Surrogate-model predictions

With estimated r2SCAN+rVV10, we obtain for Pt(111) [Fm-3m] on top of ZrSiS(001) [P4/nmm] a work of separation of 2 J m⁻². With estimated r2SCAN+rVV10, we obtain for Fm-3m TiN(100) on Pmmn TaNi3(001) a work of separation of 2.66 J m⁻². With estimated r2SCAN+rVV10, we obtain for Zr5Te4(110) [I4/m] on top of TaN(11-20) [P-6m2] a work of separation of 1.98 J m⁻². Calculations on SiC(110) [F-43m] on top of Bi2GeTe4(0001) [R-3m] with estimated r2SCAN+rVV10 yield a work of separation of 0.69 J m⁻². Calculations on Pmmn RuB2(001) on Pnma BiCuS2(001) with estimated r2SCAN+rVV10 (remark: this method failed a lab check: work of separation) yield a work of separation of 1.94 J m⁻². Calculations on MoGe2(001) [Pnma] on top of MgTe2(110) [Pa-3] with estimated r2SCAN+rVV10 (remark: this method failed a lab check: work of separation) yield a work of separation of 1.62 J m⁻². Calculations on Tl(0001) [P63/mmc] on top of Pb3O4(110) [Pbam] with estimated r2SCAN+rVV10 (remark: this method failed a lab check: work of separation) yield a work of separation of 0.65 J m⁻². Calculations on WSi2(101) [I4/mmm] on top of Al2O3(0001) [R-3c] with estimated r2SCAN+rVV10 (remark: this method failed a lab check: work of separation) yield a work of separation of 1.46 J m⁻². With estimated r2SCAN+rVV10, we obtain for BaAg5(0001) [P6/mmm] on top of Rb2Te(111) [Fm-3m] (remark: this method failed a lab check: work of separation) a work of separation of 0.54 J m⁻². Calculations on Ti2GaN(10-11) [P63/mmc] on top of AlTi4N3(0001) [P63/mmc] with estimated r2SCAN+rVV10 yield a work of separation of 4.19 J m⁻². With estimated r2SCAN+rVV10, we obtain for LaPb3(100) [Pm-3m] on top of LaRu2(100) [Fd-3m] a work of separation of 2.01 J m⁻². Calculations on Ge(111) [Fd-3m] on top of In2Ge2O7(110) [C2/m] with estimated r2SCAN+rVV10 yield a work of separation of 1.42 J m⁻². Calculations on C(0001) [P63/mmc] on top of SrZrO3(100) [Pm-3m] with estimated r2SCAN+rVV10 (remark: this method failed a lab check: work of separation) yield a work of separation of 0.47 J m⁻². With estimated r2SCAN+rVV10, we obtain for TiNiSn(110) [F-43m] on top of ZrO2(100) [P42/nmc] a work of separation of 1.74 J m⁻². Calculations on MoO2(10-1) [P21/c] on top of WS2(0001) [P63/mmc] with estimated r2SCAN+rVV10 (remark: this method failed a lab check: work of separation) yield a work of separation of 0.25 J m⁻². Calculations on HfN(100) [Fm-3m] on top of MgI2(01-11) [P-3m1] with estimated r2SCAN+rVV10 (remark: this method failed a lab check: work of separation) yield a work of separation of 0.56 J m⁻². Calculations on TaNi3(001) [Pmmn] on top of YCu5(10-10) [P6/mmm] with estimated r2SCAN+rVV10 yield a work of separation of 3.89 J m⁻². Calculations on P-3m1 BaMg2Sb2(0001) on P4mm BaTiO3(100) with estimated r2SCAN+rVV10 yield a work of separation of 1.37 J m⁻². With estimated r2SCAN+rVV10, we obtain for Ce(111) on VC(001) (rock salt structure) (remark: this method has passed no lab check, and failed one on pairs that react) a work of separation of 2.94 J m⁻². With estimated r2SCAN+rVV10, we obtain for LuRh2(110) [Fd-3m] on top of Cs2PtC2(10-10) [P-3m1] (remark: this method failed a lab check: work of separation) a work of separation of 0.82 J m⁻². Calculations on TaGe2(0001) [P6222] on top of RbHoSe2(0001) [R-3m] with estimated r2SCAN+rVV10 (remark: this method failed a lab check: work of separation) yield a work of separation of 0.33 J m⁻². Calculations on YSi(010) [Cmcm] on top of Mo3B2(201) [P4/mbm] with estimated r2SCAN+rVV10 yield a work of separation of 2.68 J m⁻². Calculations on Pm-3m CuAu3(100) on P4/nmm LaSF(001) with estimated r2SCAN+rVV10 (remark: this method failed a lab check: work of separation) yield a work of separation of 1.39 J m⁻². Calculations on Pt3Ge2(001) [Pnma] on top of Nb3Au(111) [Pm-3n] with estimated r2SCAN+rVV10 yield a work of separation of 3.96 J m⁻². Calculations on Li2CN2(101) [I4/mmm] on top of CaPtO3(010) [Cmcm] with estimated r2SCAN+rVV10 yield a work of separation of 1.52 J m⁻². With estimated r2SCAN+rVV10, we obtain for CuPd(110) on B-ended TiB2(0001) (aluminium diboride structure) (remark: this method has passed no lab check, and failed one on pairs that react) a work of separation of 4.22 J m⁻². Calculations on TaIrTe4(001) [Pmn21] on top of CoPt(100) [P4/mmm] with estimated r2SCAN+rVV10 yield a work of separation of 1.63 J m⁻². Calculations on I4/mcm Mo5Si3(100) on P42/mmc PtS(001) with estimated r2SCAN+rVV10 (remark: this method failed a lab check: work of separation) yield a work of separation of 2.81 J m⁻². Calculations on Ti2O(0001) [P-3m1] on top of Cu2HgGeS4(110) [I-42m] with estimated r2SCAN+rVV10 (remark: this method failed a lab check: work of separation) yield a work of separation of 3.51 J m⁻². Calculations on Ir2P(110) [Fm-3m] on top of NbRh3(110) [Pm-3m] with estimated r2SCAN+rVV10 yield a work of separation of 4.97 J m⁻². Calculations on Pm-3m NbIr3(110) on Fm-3m LiI(100) with estimated r2SCAN+rVV10 (remark: this method failed a lab check: work of separation) yield a work of separation of 1.28 J m⁻². With estimated r2SCAN+rVV10, we obtain for HfH2(101) [I4/mmm] on top of K2Te(111) [Fm-3m] (remark: this method failed a lab check: work of separation) a work of separation of 0.35 J m⁻².